compound, space group, system, theory, remark, result
NaGeOsO5, C2/c, -, ML-r2SCAN meta-GGA, -, electronic dielectric permittivity εel (r2SCAN meta-GGA) 6.4
2L-AlMn2Te3, -, -, ML-r²SCAN+rVV10, this method failed a lab check, separation work 0.27 J m-2
titanium silicon carbide–silicon(001) interface, -, -, ML-r2SCAN meta-GGA, -, interfacial energy γ 0.8 J m-2
melt-quenched amorphous Zr10.2Ta8.9La6.9Hf6.9O67, -, -, ML-r2SCAN meta-GGA, a learned potential made the glass, low-frequency dielectric constant 22
triclinic BaTl8SbIrO12, P1, -, ML-r2SCAN meta-GGA, -, ion-clamped dielectric constant 7.1
"melt-quenched amorphous germanium-silicon-sulfur (7 at.% Ge, 31 at.% Si and 62 at.% S)", -, -, an ML model of a learned potential, -, ρ 1.8 g/cm³
triclinic BaHfGe3O9, P1, -, ML-HSE06 hybrid DFT, -, ion-clamped dielectric constant 3.1
tantalum(111)–tungsten disulfide monolayer interface, -, -, ML-r²SCAN+rVV10, -, work per unit area to rigidly separate the interface 1.6 J m-2
Ba4IrS6, R-3c, (11-20) surface, ML-RPBE, -, Ead of H using RPBE -0.5 eV
germanium(111)/barium stannate (110) stack, -, -, ML-r²SCAN+rVV10 with HSE06 band edges, -, valence band offset (Ge relative to BaSnO3) 3.0 eV
rhombohedral Sr2ZrGeO6, R-3, "O-site N, in the growth that favours it most", ML-r²SCAN with HSE06 band edges, further charges may be stable, defect formation energy at mid-gap 1.9 eV
Ti5Si4(001) deposited on SrNiF6(11-20), -, -, ML-r²SCAN+rVV10 with HSE06 band edges, this method failed a lab check, barrier height ΦBn 0.5 eV
melt-quenched amorphous Sc33.6Ta4.6O61.8, -, -, ML-r²SCAN with HSE06's shift, a learned potential made the glass; this method failed a lab check, estimated Tauc gap 5.2 eV
a-SiO2/a-HfO2 interface with Ga–Y oxide interlayer (cation ratio 75:25), -, -, ML-r2SCAN meta-GGA, a learned potential made the glass; this method failed a lab check; the HfO2 is largely crystalline, ΔVth -0.03 V
titanium silicon carbide–germanium(001) interface, -, -, ML-r2SCAN meta-GGA, -, interfacial energy γ -0.5 J m-2
Td-MoTe2–indium monoselenide monolayer interface, -, -, ML-r²SCAN+rVV10 with HSE06 band edges, this method failed a lab check, barrier height ΦBn 0.7 eV